Surrogate-model predictions

formula & space group & case & functional & result \\
\hline
HfO2 & Pca21 & Zr on Hf's site next to interstitial Na & ML-DFT-HSE06 & binding energy E_b (Fermi energy at mid-gap, energy cost of separating the pair) 0.02 eV \\
SiC & P63mc & interstitial I diffusion, 4H, 3+ charge state & surrogate DFT-r2SCAN & migration barrier 2.9 eV \\
baddeleyite (ZrO2) & - & H_i–Zr_i complex & ML-DFT-HSE06 & binding energy E_b (neutral pair from neutral constituents, energy cost of separating the pair) 2.61 eV \\